formula & functional & remark & result \\
\hline
largely disordered BaRu on amorphous HfO2 with 2 O/nm² between them & ML-DFT-r2SCAN & a learned potential made the glass; this method failed a lab check & gate electrode EWF 3.29 eV \\
junction between SrZrO3 and KNb0.5Ta0.5O3 (substrate: LaScO3(001)) & an ML model of a dielectric-dependent hybrid + spin-orbit coupling & this method failed a lab check & conduction band discontinuity ΔEc (positive if higher in KTa0.5Nb0.5O3) -2.22 eV \\